# Properties predicted by machine learning for real and hypothetical materials

- interface of InxAl1−xP (x = 0.3125) with AlP1−xSbx (x = 0.5) on a (110) ZnSe0.9375Te0.0625 substrate: ML-HSE06+SOC (remark: this method failed a lab check) conduction band offset E_c(AlP0.5Sb0.5) − E_c(In0.3125Al0.6875P) -0.16 eV